Surrogate-model predictions

We ran ML-predicted r²SCAN+rVV10 on a cubic ZrB12(111)/monoclinic NbSb2(001) junction and found that its work of separation W_sep is 4.1 J/m². We ran ML-predicted r²SCAN+rVV10 on a D022 NbGa3(001)/kesterite Cu2ZnSnS4(100) junction (remark: this method failed a lab check: work of separation) and found that its work of separation W_sep is 1.8 J/m². When an orthorhombic NiGe(101)/rhombohedral Sb(0001) junction is calculated with ML-predicted r²SCAN+rVV10, the work of separation W_sep is 1.3 J/m². When a tetragonal InGaP2(100) [zincblende (110)]/SiO2(100) (P4_12_12) junction is calculated with ML-predicted r²SCAN+rVV10, the work of separation W_sep is 1.7 J/m². We ran ML-predicted r²SCAN+rVV10 on a Sc(0001) coating on NaCl(001) (remark: this method failed a lab check: a work of adhesion's change between two substrates) and found that its work of separation W_sep is 0.5 J/m². We ran ML-predicted r²SCAN+rVV10 on a hexagonal LaZn5(0001)/fluorite-type PrH2(110) junction and found that its work of separation W_sep is 1.6 J/m². We ran ML-predicted r²SCAN+rVV10 on a CrB-type NiB(111)/hexagonal BN(0001) junction (remark: this method failed a lab check: work of separation) and found that its work of separation W_sep is 0.4 J/m². We ran ML-predicted r²SCAN+rVV10 on a hexagonal Nb5N6(0001)/fcc Th(111) junction and found that its work of separation W_sep is 2.6 J/m².